Estimates, from a fitted model

# ML-estimated band gap [eV]; ML-estimated rigidity [GPa]
BaGd2TiO6 3.7 71
Ag2Se0.87S0.13 0.50 12.3
Pa-3 Co4As2Br3 1.5 20.2
Cs2ScAgCl6 4.6 12.7
Ga1.19Sb0.81Se0.3 0.75 32.3
Cs3V2Se11S 1.3 7.7
ZnNiTe3S2O14 3.9 29.9
Hg0.99Fe0.01S 1.7 13.6
GeO0.89Te0.11 1.9 25.0
CuAg3Bi4O8 2.0 22.2
Cu1.09Ag0.91ZnGeSe4 1.4 22.8
Ba(AgTe)2 1.5 13.8
Na3SBr 3.5 15.3
BaTbLiS3 3.2 30.8
LiFe3GeO7 2.2 62
Ba3Sc2Au2S2O5 2.6 37.5
CaLa0.4Yb1.6O4 4.4 64
Tl3PS3 2.0 6.3
CsFeCuP2O8 2.4 34.7
Rb3Nb2FSe11 1.5 9.4
LaSc0.01Gd0.99O3 5.6 65
FeP4Sn4 0.52 43.0
Fm-3m Mg0.12Cu0.88O 1.5 34.4
In0.9Ga0.1As0.7P0.3 0.77 31.1